# Learned estimates of DFT results for materials that may not exist

Sc2O2(SO3) [P21/c, No. 14], (001) slab by ML-r²SCAN → ionisation energy 7.17 eV